These calculated values have been blurred a little, so none is exact.

What does approximate HSE06 (VASP, unrelaxed) give for the segregation energy E_seg from the bulk of P for Si in plane 1 (site 3, with 3 Ni, 2 Ge and 1 Si as neighbours) at a contact of amorphous Ni0.50(Si,Ge)0.50 on Si0.5Ge0.5, sample 3? about -0.92 eV.
For the segregation energy E_seg from the bulk of Sn for Si in plane 4 (site 1, with 2 Ge and 2 Si as neighbours) at a contact of amorphous Ti0.50(Si,Ge)0.50 on Si0.5Ge0.5, sample 13, approximate r²SCAN (Ansatz, on VASP's structure) yields about -0.10 eV.
Question: For Se substituting for Si in the film (site 6, 7 Ti and 2 Si neighbors) of the amorphous Ti₀.₅₀Si₀.₅₀/Si contact (wide sample 3), what is the segregation energy E_seg from the bulk in approximate HSE06 + SOC? Answer: -1.21 eV.
The segregation energy E_seg from the bulk for the S_Si defect at film site 13 of Si/a-Ti₀.₅₀Si₀.₅₀ interface sample 8 (coordination environment: 6 Ti, 1 Si), according to approximate HSE06 + SOC, is about -2.82 eV.
The segregation energy E_seg from the bulk obtained with approximate HSE06 + SOC for P for Si in plane 3 (site 1, with 4 Si as neighbours) at a contact of amorphous Ti0.33Si0.67 on Si, sample 3 is about -0.76 eV.
For Se for Si in plane 1 (site 1, with 3 Ti, 2 Ge and 1 Si as neighbours) at a contact of amorphous Ti0.50(Si,Ge)0.50 on Si0.5Ge0.5, sample 2, the segregation energy E_seg from the bulk expected from approximate r²SCAN (VASP, relaxed) is about -2.32 eV.
Going by approximate r²SCAN (Ansatz, on VASP's structure, k points: 4), the segregation energy E_seg from the bulk for Ga_Si at the a-Ti₀.₃₃Si₀.₆₇/Si contact (sample 4, plane 1, site 3, neighbours: 1 Ti, 3 Si) should be about -1.2 eV.
Evaluating the segregation energy E_seg from the bulk for Sn_Si at the a-Co₀.₅₀Si₀.₅₀/Si contact (sample 1, plane 1, site 2, neighbours: 3 Co, 4 Si) with approximate r²SCAN (VASP, unrelaxed, spin orbit: False) gives about 0.5 eV.
[approximate HSE06 + SOC] The segregation energy E_seg from the bulk for S_Si at the a-Ti₀.₅₀Si₀.₅₀/Si contact (sample 13, plane 1, site 2, neighbours: 2 Ti, 3 Si) is -1.7 eV.
In the case of B-doped a-Ti₀.₅₀(Si,Ge)0.50/Si₀.₅Ge₀.₅ contact sample 13 (dopant on Si site 1, plane 2, coordination: 1 Ge + 3 Si), the segregation energy E_seg from the bulk from approximate HSE06 + SOC is -0.3 eV.
